In place of calculations or measurements, all entries below give a machine-learned model's estimate of what the named method would yield. Some random noise has been added.

What does ML-estimated hybrid DFT (HSE06) give for the binding energy (positive if they attract) (between neutral defects) of Sb on Ge's site next to Y on Si's site in zinc-blende SiGe (F-43m, an ordered alloy)? 1.91 eV.
For H on Si's site next to Y on Si's site in zinc-blende SiGe (F-43m, an ordered alloy), the binding energy (positive if they attract) (between neutral defects) at the ML-estimated hybrid DFT (HSE06) level of theory is about 2.5 eV.
Our ML-estimated hybrid DFT (HSE06) estimate of the Eb (neutral pair from neutral constituents, isolated defects minus complex) for a pair made of a magnesium-for-germanium substitution and a copper-for-germanium substitution in zinc-blende SiGe (an ordered alloy) is 0.86 eV.
For the Co–Mg complex (Co_i–Mg_Ge) in zinc-blende Si0.5Ge0.5 (F-43m, no. 216, ordered alloy), the ML-estimated hybrid DFT (HSE06) pair binding energy (> 0 is attractive) for neutral pair from neutral constituents is about 2.3 eV.
ML-estimated hybrid DFT (HSE06) puts the binding energy (positive if they attract) (between neutral defects) for interstitial Cu neighboring H on a lattice site in diamond-cubic Ge (Fd-3m) at 2.4 eV.
We consider Be on Ge's site next to Be on Si's site in zinc-blende SiGe (F-43m, an ordered alloy), for which the ML-estimated hybrid DFT (HSE06) complex binding energy (positive means attraction) for neutral pair from neutral constituents is 0.75 eV.
For the pairing energy for neutral pair from neutral constituents (isolated defects minus complex) of the Nb_Ge-Nb_Ge associate in diamond-cubic germanium, ML-estimated hybrid DFT (HSE06) yields 0.7 eV.
In the case of a single manganese interstitial attached to the vacancy-dopant cluster C2V in diamond-cubic germanium, the sequential binding energy (energy with which the preformed neutral cluster holds one further neutral interstitial) from ML-estimated hybrid DFT (HSE06) is 4.6 eV.
At the ML-estimated hybrid DFT (HSE06) level, the binding energy (positive if they attract) (between neutral defects) for C substituting for Si neighboring a Cu interstitial in zinc-blende GeSi (modeled as an ordered alloy) is 0.3 eV.
Using ML-estimated hybrid DFT (HSE06), we find that the binding energy of the added interstitial for diamond cubic Si (Fd-3m) containing the zinc interstitial attached to a vacancy decorated with three Zn on adjacent substitutional sites (remark: all defects neutral) is 2.9 eV.
Next is a vacancy of Ge next to interstitial Co in zinc-blende SiGe (F-43m, an ordered alloy), where ML-estimated hybrid DFT (HSE06) puts the binding energy for neutral pair from neutral constituents (> 0 is attractive) at 3.7 eV.
For lanthanum replacing germanium next to sodium replacing silicon in zinc-blende SiGe (F-43m, ordered alloy structure), ML-estimated hybrid DFT (HSE06) gives the binding energy of the complex for neutral pair from neutral constituents (positive = bound) as 3.1 eV.
Turning to Fe on Si's site next to vanadium on Si's site in diamond cubic Si (Fd-3m), the ML-estimated hybrid DFT (HSE06) complex binding energy (energy cost of separating the pair) for neutral pair from neutral constituents amounts to 2.77 eV.
